Machine-learning estimates, not calculations

formula, functional, remark, separation work [J/m²]
Pnma Cr3C2(100) on I4/mmm Y2BiO2(001), ML-predicted r2SCAN+rVV10, -, 2.74
C2/m Pt3Si(11-1)/Pnma AlO2H(100), ML-predicted r2SCAN+rVV10, this method failed a lab check: work of separation, 0.47